Rh(001) on Al2SiO5(101) (andalusite structure) | ML-r2SCAN+rVV10 with HSE06 band edges | Schottky barrier Φ$_{n}$ 3.2 eV
Ba2CaV6O18 [P21], interstitial H | an ML model of the study of a defect (r2SCAN, against HSE06's band edges, with one trapped carrier's self-interaction removed) (remark: further charges may be stable) | defect formation energy E$_{f}$ (E$_{F}$ at midgap, most favorable chemical potentials) -0.2 eV
YAlPd [P4/mbm], (101)-oriented surface | an ML model of the study of adsorption in HSE06+D4 (starting from r2SCAN's structures) | ΔE$_{ads}$(CO) at the HSE06-D4 level -1.9 eV
Ir$_{4}$MgLa$_{2}$P$_{3}$ [P-4m2] | ML-r²SCAN | modulus of rigidity (G) 73 GPa
Zr$_{8}$CP$_{7}$ [Fm-3m], migration of the phosphorus vacancy, path: the easiest | ML-r2SCAN on a learned potential's paths | diffusion energy barrier 2.8 eV
Ba$_{4}$SbN$_{4}$ [C2], neutral antimony vacancy, Sb-rich | ML-r²SCAN | defect formation energy 2.0 eV
Ti$_{2}$Pb$_{4}$Sb$_{2}$O$_{13}$ [Imm2] | ML-r2SCAN+rVV10 | electron effective mass 1.0 m_e
interface of SiGe (Ge content 93.75%) with Si$_{0.625}$Ge$_{0.3125}$Sn$_{0.0625}$, strained to Si (001) | ML-HSE06 + spin-orbit coupling (remark: this method failed a lab check) | barrier height for holes going from Si$_{0.0625}$Ge$_{0.9375}$ to Si$_{0.625}$Ge$_{0.3125}$Sn$_{0.0625}$ 0.4 eV
Sn$_{8}$ZnBe$_{7}$As$_{16}$ [I-4], neutral tin vacancy, Sn-rich | ML-r2SCAN+rVV10 | defect formation energy 2.4 eV
Al$_{2}$Sm$_{2}$SrO$_{7}$ [I4/mmm] | ML-r²SCAN | ion-clamped dielectric constant 4.0
Os$_{3}$Ta deposited on a-Al$_{2}$O$_{3}$, interfacial oxygen 4.5 nm⁻² | ML-r²SCAN (remark: a learned potential made the glass) | W$_{sep}$ (unrelaxed) 2.2 J m⁻²
PbPd$_{2}$Sn$_{3}$O$_{10}$ [I222], oxygen interstitial | ML-HSE06 (remark: further charges may be stable) | (+1/0) charge transition level above the VBM 0.5 eV
SnMgTlCsO$_{4}$ [R3], (01-12)-oriented surface | ML-r²SCAN | specific surface energy 0.5 J m⁻²
interface of InGaAs (In content 56.25%) with Al$_{0.6875}$Ga$_{0.3125}$As$_{0.75}$Sb$_{0.25}$, strained to AlAs$_{0.4375}$P$_{0.5625}$ (001) | ML-HSE06 + spin-orbit coupling (remark: this method failed a lab check) | barrier height for holes going from In$_{0.5625}$Ga$_{0.4375}$As to Al$_{0.6875}$Ga$_{0.3125}$As$_{0.75}$Sb$_{0.25}$ 0.1 eV
Pnma SrSnO3(010) on Pnma ScAlO3(001) | ML-r2SCAN+rVV10 (remark: this method failed a lab check) | separation work 2.4 J m⁻²
ZnFe$_{2}$Cu$_{2}$ [C2/c] | ML-r²SCAN | plasma energy 5.5 eV
FeHfB metallic glass (atomic ratio Fe:Hf:B = 69:8:23) | ML-r²SCAN (remark: a learned potential made the glass) | ΔE$_{form}$ 0.0 eV/atom
SrZr0.25Sn0.75O3/SrZr0.75Hf0.25O3 on LaYO3(001) | an ML model of a dielectric-dependent hybrid + spin-orbit coupling (remark: this method failed a lab check) | barrier height for holes going from SrZr$_{0.25}$Sn$_{0.75}$O$_{3}$ to SrZr$_{0.75}$Hf$_{0.25}$O$_{3}$ 0.0 eV
Cr$_{5}$B$_{3}$(001)/cubic ZnS(110) Schottky contact | ML-r2SCAN+rVV10 with HSE06 band edges (remark: this method failed a lab check) | Schottky barrier Φ$_{n}$ 1.0 eV
PtCoO$_{2}$(0001)/RbDyO$_{2}$(10-14) interface | ML-r2SCAN+rVV10 (remark: this method failed a lab check) | separation work 1.7 J m⁻²
film of SiSe$_{2}$(110) on GaSb(100) | ML-r2SCAN+rVV10 with HSE06 band edges | barrier height for holes going from SiSe$_{2}$ to GaSb -2.4 eV
YPd$_{3}$/GaN(000-1) metal-semiconductor junction | ML-r2SCAN with HSE06 band edges (remark: this method failed a lab check) | Schottky barrier Φ$_{n}$ 1.0 eV
Ti(0001) on HfSiO4(100) (zircon structure) | ML-r2SCAN+rVV10 (remark: this method failed a lab check) | ideal work of separation (W$_{sep}$) 2.0 J m⁻²
Nb$_{3}$Os/GaN(10-10) metal-semiconductor junction | ML-r²SCAN | γ$_{int}$ 1.3 J m⁻²